{"compound": "Ba8RhPd2 intermetallic", "space_group": "C2/m", "method": "ML-r2SCAN+rVV10", "D(EF) [per eV per atom]": 0.669}